Values estimated by a neural network for possibly hypothetical materials (not calculations):

compound  functional  rigid work of separation [J m⁻²]
Cd(0001)/ML MoSSe (Se side down)  ML-r²SCAN+rVV10  0.46